Estimates from a network trained on simulations for materials that may not exist (not simulated directly):

When a diphosphorus trisulfide/SiGe gate stack is calculated with ML-r²SCAN with hybrid band edges (remark: a learned potential made the glass; this method failed a lab check), the conduction band discontinuity ΔE<sub>c</sub> (positive if higher in the insulator) is 1.97 eV.